Compound	Method	Remark	Result
junction between AlxGa1−xAs (x = 0.875) and GaAs1−xPx (x = 0.6875), strained to GaAs (001)	ML-HSE06 with spin–orbit coupling	this method failed a lab check	valence band step from GaAs0.3125P0.6875 to Al0.875Ga0.125As -0.33 eV
In0.25Ga0.75As0.6875P0.3125/GaAs0.8125P0.1875 on GaAs(001)	ML-HSE06 with spin–orbit coupling	this method failed a lab check	valence band step from GaAs0.8125P0.1875 to In0.25Ga0.75As0.6875P0.3125 -0.01 eV
junction between Si0.875Ge0.0625Sn0.0625 and silicon, strained to Si0.75Ge0.25 (001)	ML-HSE06 with spin–orbit coupling	this method failed a lab check	valence band step from Si to Si0.875Ge0.0625Sn0.0625 0.20 eV
junction between Ge1−xSnx (x = 0.125) and Si1−xGex (x = 0.125), strained to Si (001)	ML-HSE06 with spin–orbit coupling	this method failed a lab check	valence band step from Si0.875Ge0.125 to Ge0.875Sn0.125 1.18 eV